Rough figures, taken from calculations and perturbed at random.

The value we adopt for the approximate HSE06 + SOC conduction band offset ΔEc (positive if lower in the first layer) of the junction between Cd0.375Zn0.625S and Ge, (110) orientation, at the in-plane lattice constant of Ge (remark: this method failed a lab check: barrier for electrons) is about 0.2 eV.
Within the approximate HSE06 + SOC approximation, the conduction band offset ΔEc (positive if lower in the first layer) for InAs/In0.375Al0.4375Ga0.1875Sb on InAs(001) takes the value 1.27 eV.
The approximate dielectric-dependent hybrid + SOC prediction for the conduction band offset ΔEc (positive if lower in the first layer) of the junction between β-Ga1.25Al0.75O3 and β-Al0.75In0.5Ga0.75O3, (−201) orientation, at the in-plane lattice constant of β-Ga2O3 is about -0.3 eV.
For the junction between GaSb0.9375As0.0625 and Ga0.125Al0.875Sb, (110) orientation, at the in-plane lattice constant of AlSb, we find the approximate HSE06 + SOC conduction band offset ΔEc (positive if lower in the first layer) to be about 0.83 eV.
With approximate HSE06 + SOC, the conduction band offset ΔEc (positive if lower in the first layer) for the junction between Ga0.75In0.25As and GaAs, (001) orientation, at the in-plane lattice constant of Al0.4375Ga0.5625As is about 0.13 eV.
At the approximate HSE06 + SOC level, the conduction band offset ΔEc (positive if lower in the first layer) for the junction between AlP and In0.0625Al0.8125Ga0.125P, (001) orientation, at the in-plane lattice constant of AlP is about 0.4 eV.
Within the approximate dielectric-dependent hybrid + SOC approximation, the conduction band offset ΔEc (positive if lower in the first layer) for the junction between Ca0.5Sr0.5TiO3 and LaAlO3, (001) orientation, at the in-plane lattice constant of BiAlO3 (remark: this method failed a lab check: barrier for electrons) takes the value 1.68 eV.
This section concerns the junction between AlSb0.875As0.125 and Ga0.875In0.125Sb, (001) orientation, at the in-plane lattice constant of GaSb, whose conduction band offset ΔEc (positive if lower in the first layer) in approximate HSE06 + SOC is -0.39 eV.
For the junction between β-AlGa0.75In0.25O3 and β-Ga2O3, (001) orientation, at the in-plane lattice constant of β-Al0.25Ga1.75O3, the conduction band offset ΔEc (positive if lower in the first layer) at the approximate dielectric-dependent hybrid + SOC level of theory is -0.2 eV.
The conduction band offset ΔEc (positive if lower in the first layer) for the junction between GaP0.125As0.875 and Ga0.5In0.5P, (001) orientation, at the in-plane lattice constant of GaAs, according to approximate HSE06 + SOC, is 0.16 eV.
Within the approximate HSE06 + SOC approximation, the conduction band offset ΔEc (positive if lower in the first layer) for In0.5Ga0.5Sb/InSb on In0.8125Ga0.1875Sb(001) (remark: a layer has next to no gap) takes the value 0.2 eV.
For the junction between InP and InP0.4375As0.5625, (001) orientation, at the in-plane lattice constant of InP, the conduction band offset ΔEc (positive if lower in the first layer) expected from approximate HSE06 + SOC is -0.45 eV.
Approximate dielectric-dependent hybrid + SOC conduction band offset ΔEc (positive if lower in the first layer) for the junction between β-Ga1.25Al0.75O3 and β-AlGaO3, (001) orientation, at the in-plane lattice constant of β-Ga2O3: about 0.11 eV.
For the conduction band offset ΔEc (positive if lower in the first layer) of the junction between YGaO3 and NaTaO3, (001) orientation, at the in-plane lattice constant of SrTiO3 (remark: this method failed a lab check: barrier for electrons), approximate dielectric-dependent hybrid + SOC yields -1.8 eV.
[approximate HSE06 + SOC] The conduction band offset ΔEc (positive if lower in the first layer) for the junction between In0.5Al0.5As0.25P0.75 and Al0.625In0.375P, (001) orientation, at the in-plane lattice constant of GaAs is 0.1 eV.
Modelling the junction between AlAs and Al0.5In0.5P, (001) orientation, at the in-plane lattice constant of GaAs with approximate HSE06 + SOC, one finds that the conduction band offset ΔEc (positive if lower in the first layer) is about -0.17 eV.
With approximate HSE06 + SOC, the conduction band offset ΔEc (positive if lower in the first layer) for In0.0625Al0.625Ga0.3125Sb/Al0.375Ga0.625Sb on InAs(001) is -0.38 eV.
The conduction band offset ΔEc (positive if lower in the first layer) for Si0.90625Sn0.09375/Si0.5Ge0.5 on Si(001), according to approximate HSE06 + SOC, is about 0.22 eV.
